trigonal Ca₆Lu₉In₄PN₁₅ in P3̄m1, No. 164 / ML-r²SCAN / spectral reflectance R(λ) at 633 nm 22.3 %
monoclinic Y₂AuAl₃ intermetallic in Cm, No. 8 / ML-r²SCAN / spectral reflectance R(λ) at 633 nm 53.3 %
orthorhombic Pd₃B₂As in Cmc2₁, No. 36 / ML-r²SCAN / spectral reflectance R(λ) at 633 nm 52.8 %
trigonal FeMgPd₂Si₂ (iron magnesium palladium silicide) in P3̄m1, No. 164 / ML-r²SCAN / spectral reflectance R(λ) at 633 nm 53.4 %